Estimates from a network trained on simulations for known or invented materials:

When rhombohedral Bi4Ir (10-14) [R-3m] is calculated with ML-r²SCAN, the hydrogen adsorption energy calculated with the r²SCAN functional is -0.12 eV. We ran ML-r²SCAN on the (211) surface of LaWP4 [Pbam] and found that its γ_surf is 1.05 J m-2.